Machine-learning estimates, not calculations

{"formula": "P-3m1 Ni2In3(01-11) on F-43m ScAuSn(100)", "xc": "surrogate r2SCAN+rVV10", "remark": "this method failed a lab check: work of separation", "ideal work of separation [J m-2]": 1.97}
{"formula": "NbC(100) (Fm-3m) deposited on Li(110) (Im-3m)", "xc": "surrogate r2SCAN+rVV10", "ideal work of separation [J m-2]": 1.75}